# Surrogate-model predictions for real and hypothetical materials

With ML-hybrid DFT (HSE06), we obtain for La3ONSe2 (C2/m) an α_el of 24.8 Å³ per formula unit.
With ML-hybrid DFT (HSE06), we obtain for CuW2O6 (Pmn21) an α_el of 18.5 Å³ per formula unit.
With ML-r2SCAN and r2SCAN+rVV10, we obtain for Cs3La2AuS4 (P2) an α_el of 44.6 Å³ per formula unit.
Calculations on BaSr4S5 (I4/mmm) with ML-hybrid DFT (HSE06) yield an α_el of 35.1 Å³ per formula unit.
With ML-r2SCAN+U+rVV10 and HSE06, we obtain for MgCr2F12 (P-1) an α_el of 15.0 Å³ per formula unit.
Calculations on fergusonite PrNbO4 with ML-hybrid DFT (HSE06) yield an α_el of 10.1 Å³ per formula unit.
Calculations on Ag2SiSe3 (Cc) with ML-DFT (r2SCAN) yield an α_el of 24.0 Å³ per formula unit.
With ML-hybrid DFT (HSE06), we obtain for NaLiNi(AsO4)F (P21/c) an α_el of 8.6 Å³ per formula unit.
With ML-r2SCAN and r2SCAN+rVV10, we obtain for Hg2TeS (C2/m) an α_el of 21.2 Å³ per formula unit.
Calculations on Cs2Be2Ge2O7 (Pnn2) with ML-DFT (r2SCAN) yield an α_el of 18.4 Å³ per formula unit.
With ML-hybrid DFT (HSE06), we obtain for HoZr3F15 (R3m) an α_el of 19.8 Å³ per formula unit.
Calculations on BaB28C3 (Cmc21) with ML-DFT (r2SCAN) yield an α_el of 33.9 Å³ per formula unit.
Calculations on Sr2TmSbO6 (R-3) with ML-hybrid DFT (HSE06) yield an α_el of 15.2 Å³ per formula unit.
Calculations on GdWBO6 (P21) with ML-DFT (r2SCAN) yield an α_el of 12.5 Å³ per formula unit.
Calculations on TlFeCO4 (P4/nmm) with ML-r2SCAN+U and HSE06 yield an α_el of 11.8 Å³ per formula unit.
With ML-hybrid DFT (HSE06), we obtain for Hf3GeO8 (I-42m) an α_el of 16.3 Å³ per formula unit.
Calculations on NiP3O9 (Pbcm) with ML-r2SCAN+U and HSE06 yield an α_el of 15.5 Å³ per formula unit.
Calculations on Y6Si6Ge10C3Se3 (R3m) with ML-hybrid DFT (HSE06) yield an α_el of 66.4 Å³ per formula unit.
With ML-hybrid DFT (HSE06), we obtain for Ra2MnPdO6 (P-3m1) an α_el of 19.6 Å³ per formula unit.
With ML-DFT (r2SCAN), we obtain for Be2Ge2As3P (C2) an α_el of 27.8 Å³ per formula unit.
Calculations on K3YTi2O7 (P63/mmc) with ML-hybrid DFT (HSE06) yield an α_el of 21.2 Å³ per formula unit.
Calculations on Ca5V3As4W2O26 (Pa-3) with ML-hybrid DFT (HSE06) yield an α_el of 47.0 Å³ per formula unit.
With ML-hybrid DFT (HSE06), we obtain for Na4Sr2LiPaSe7 (P4mm) an α_el of 48.9 Å³ per formula unit.
With ML-DFT (r2SCAN), we obtain for CaAs2N4 (Cc) an α_el of 12.6 Å³ per formula unit.
With ML-r2SCAN and r2SCAN+rVV10, we obtain for Cd(H2AsO2)2 (C2/c) an α_el of 13.7 Å³ per formula unit.
With ML-hybrid DFT (HSE06), we obtain for Ac2MgGeO6 (R-3) an α_el of 14.9 Å³ per formula unit.
With ML-r2SCAN and r2SCAN+rVV10, we obtain for KBiTe2 (P2/m) an α_el of 26.6 Å³ per formula unit.
With ML-hybrid DFT (HSE06), we obtain for C-type Tm2O3 an α_el of 7.7 Å³ per formula unit.
With ML-hybrid DFT (HSE06), we obtain for Ho4Ge3O12 (P-1) an α_el of 26.5 Å³ per formula unit.
With ML-DFT (r2SCAN), we obtain for Nb2O5 (Cmcm) an α_el of 12.9 Å³ per formula unit.
With ML-r2SCAN and HSE06, we obtain for Y3AlSi3GeO14 (P-1) an α_el of 24.4 Å³ per formula unit.
With ML-DFT (r2SCAN), we obtain for TlH2AsO4 (I-42d) an α_el of 11.1 Å³ per formula unit.